Estimates for ideal, clean interfaces

NaF(100) [Fm-3m] on KBrO3(11-20) [R3m]
functional: estimated r2SCAN+rVV10
W_sep: 0.34 J m⁻²

P4/mmm MnIr(112) on F-43m GaAs(100)
functional: estimated r2SCAN+rVV10
remark: this method failed a lab check: work of separation
W_sep: 2.62 J m⁻²

P63/mcm Hf5Si3(10-10) on P63/mmc Nd(0001)
functional: estimated r2SCAN+rVV10
W_sep: 2.8 J m⁻²

IrP3(100) [Im-3] on BaTiO3(100) [P4mm]
functional: estimated r2SCAN+rVV10
W_sep: 1.14 J m⁻²

BN(110) (zinc blende type) with a Nb(110) overlayer
functional: estimated r2SCAN+rVV10
remark: this method failed its lab check
W_sep: 2.74 J m⁻²

Al(110) [Fm-3m] on YbSi2(11-20) [P6/mmm]
functional: estimated r2SCAN+rVV10
W_sep: 1.34 J m⁻²

Bi2O2S(011) [Pnnm] on ZnS(10-10) [P63mc]
functional: estimated r2SCAN+rVV10
W_sep: 0.68 J m⁻²

Bi2Te3(0001) [R-3m] on Rh2O3(100) [Pbcn]
functional: estimated r2SCAN+rVV10
W_sep: 0.97 J m⁻²

orthorhombic perovskite-structured CaZrO3(001) with a Ba(110) overlayer
functional: estimated r2SCAN+rVV10
remark: this method failed a lab check: a work of adhesion's change between two substrates
W_sep: 0.75 J m⁻²

LaOCl(001) [P4/nmm] on CoO(100) [Fm-3m]
functional: estimated r2SCAN+rVV10
W_sep: 0.54 J m⁻²

Fm-3m Th(100) on F-43m GaP(100)
functional: estimated r2SCAN+rVV10
remark: this method failed a lab check: work of separation
W_sep: 3.29 J m⁻²

Fm-3m Pd(100) on I-42d CuInSe2(101)
functional: estimated r2SCAN+rVV10
remark: this method failed a lab check: work of separation
W_sep: 2.2 J m⁻²

HfO2(100) [P42/nmc] on YNiSb(110) [F-43m]
functional: estimated r2SCAN+rVV10
W_sep: 2.01 J m⁻²

P63/mmc ScTe(10-10) on P6/mmm NbAu2(11-20)
functional: estimated r2SCAN+rVV10
W_sep: 1.35 J m⁻²

Ti2N(111) [P42/mnm] on BaNbO3(110) [Pm-3m]
functional: estimated r2SCAN+rVV10
W_sep: 2.35 J m⁻²

Cmc21 Bi2GeO5(100) on I4mm BaSrTi2O6(100) [perovskite (110)]
functional: estimated r2SCAN+rVV10
W_sep: 1.63 J m⁻²

P63/mmc Zr(10-10) on P42/mnm MgH2(110)
functional: estimated r2SCAN+rVV10
remark: this method failed a lab check: work of separation
W_sep: 2.27 J m⁻²

TiSi2(001) [Cmcm] on PtTe(0001) [R-3m]
functional: estimated r2SCAN+rVV10
W_sep: 1.01 J m⁻²

Al(110) [Fm-3m] on MnF2(110) [P42/mnm]
functional: estimated r2SCAN+rVV10
remark: this method failed a lab check: work of separation
W_sep: 1.11 J m⁻²

Rh(111) [Fm-3m] on Nb3Si2(100) [P4/mbm]
functional: estimated r2SCAN+rVV10
W_sep: 4.91 J m⁻²

Zr3Al3C5(0001) [P63/mmc] on Be(10-11) [P63/mmc]
functional: estimated r2SCAN+rVV10
W_sep: 2.27 J m⁻²

ZrMo2(100) [Fd-3m] on Ag(111) [Fm-3m]
functional: estimated r2SCAN+rVV10
W_sep: 2.76 J m⁻²

P63/mcm Zr5Si3(10-11) on Fm-3m Pd(111)
functional: estimated r2SCAN+rVV10
W_sep: 4.43 J m⁻²

Ta(110) [Im-3m] on ZnSnP2(110) [I-42d]
functional: estimated r2SCAN+rVV10
remark: this method failed a lab check: work of separation
W_sep: 2.98 J m⁻²